Formula, Method, Remark, Work of interfacial separation [J/m2]
"monoclinic NbAs2(10-1) on cubic PbSe(111), fit 3", ML-r2SCAN+rVV10, this method failed a lab check, 0.41
monoclinic LaNbO4(010) on C15 HfMo2(110), ML-r2SCAN+rVV10, this method failed a lab check, 2.31
monoclinic CuAl(001) on cubic ZnAl2O4(100), ML-r2SCAN+rVV10, this method failed a lab check, 2.47
"P63/mmc BN(0001) on P-3m1 Sm2O2S(0001), fit 2", ML-r2SCAN+rVV10, this method failed a lab check, 0.40
"cubic NaCl(110) on hexagonal LiO(11-20), fit 2", ML-r2SCAN+rVV10, this method failed a lab check, 0.65
cubic TiN(100) on cubic Tl2PtCl6(111), ML-r2SCAN+rVV10, this method failed a lab check, 0.96
orthorhombic Ca2SnO4(010) on antifluorite Li2O(111), ML-r2SCAN+rVV10, this method failed a lab check, 1.19
Fm-3m ZrN(100) on I4/m Ta4N5(001), ML-r2SCAN+rVV10, this method failed a lab check, 3.30
tetragonal FePt(100) on C15 YRh2(110), ML-r2SCAN+rVV10, this method failed a lab check, 4.54
Fm-3m Al(110) on P-3m1 MgI2(0001), ML-r2SCAN+rVV10, this method failed a lab check, 0.22
"cubic Nb3Pt(111) on trigonal Ge2Sb2Te5(0001), fit 2", ML-r2SCAN+rVV10, this method failed a lab check, 2.54
Pm-3m VIr3(110) on Cmcm FeAl6(001), ML-r2SCAN+rVV10, this method failed a lab check, 5.59